Estimated by a model fitted to DFT

The Ti–Fe complex (TiIn–FeIn) in bixbyite indium(III) oxide (Ia$\bar{3}$) was studied in surrogate HSE06, where its E$_{bind}$ for Fermi level at the host's own trapped hole's level (positive = bound) equals -0.18 eV.
P-vacancy-assisted migration of P-site Te in zinc-blende gallium phosphide (F$\bar{4}$3m) (charge state 0) was studied in ML-estimated HSE06, where its migration barrier equals 3.12 eV.
The Ni–F complex (Ni$_{\mathrm{i}}$–F$_{\mathrm{i}}$) in monoclinic hafnia was studied in ML-HSE06, where its E$_{bind}$ for neutral defects (positive = bound) equals 2.64 eV.
Within ML-estimated HSE06, interstitial F next to interstitial N in wurtzite GaN (P63mc) is found to have an E$_{bind}$ for F$_{\mathrm{i}}^{•}$ + N$_{\mathrm{i}}^{•}$ -> (F$_{\mathrm{i}}$-N$_{\mathrm{i}}$)$^{••}$ (positive = bound) of 1.69 eV.
Within ML-HSE06, B migration by the interstitial mechanism in Y2O3 (Ia-3) (bixbyite, charge -1) is found to have a migration barrier of 1.88 eV.
Within ML-estimated HSE06, Fe hopping between interstitial positions in orthorhombic disilicon dinitride oxide (Cmc2$_1$) (charge state +1) is found to have a migration barrier of 0.44 eV.
The N–Li complex (NO–LiAl) in θ-aluminum oxide (C2/m) was studied in surrogate HSE06, where its E$_{bind}$ for Li$_{\mathrm{Al}}^{•}$ + N$_{\mathrm{O}}^{••}$ -> (Li$_{\mathrm{Al}}$-N$_{\mathrm{O}}$)$^{•••}$ (positive = bound) equals 4.58 eV.
Cl on Si's site next to interstitial Ni in diamond cubic Si (Fd-3m) was studied in ML-estimated HSE06 (remark: shallow levels aren't counted), where its (3+/2+) charge transition level above the VBM equals 0.12 eV.
The H–Si complex (H$_{\mathrm{i}}$–Si$_{\mathrm{Zr}}$) in HZO (HfZrO$_4$) (Pc) (alloy with ordered site occupancy) was studied in ML-estimated HSE06 (remark: shallow levels aren't counted), where its (1+/1-) charge transition level above the VBM equals 3.71 eV.
Within ML-r²SCAN, Mn migration by the interstitial mechanism in LiTaO3 (R3c) (rhombohedral, charge +2) is found to have a migration barrier of 1.75 eV.
Within surrogate HSE06, the N–Mg complex (NO–MgSi) in zircon-type ZrSiO$_4$ is found to have an E$_{bind}$ for E$_F$ = E$_v$ + E$_g$/2 (positive = bound) of -0.68 eV.
A Na interstitial complexed with substitutional vanadium on the Si site in 4H-silicon carbide was studied in surrogate HSE06, where its E$_{bind}$ for E$_F$ = E$_v$ + E$_g$/2 (positive = bound) equals 0.53 eV.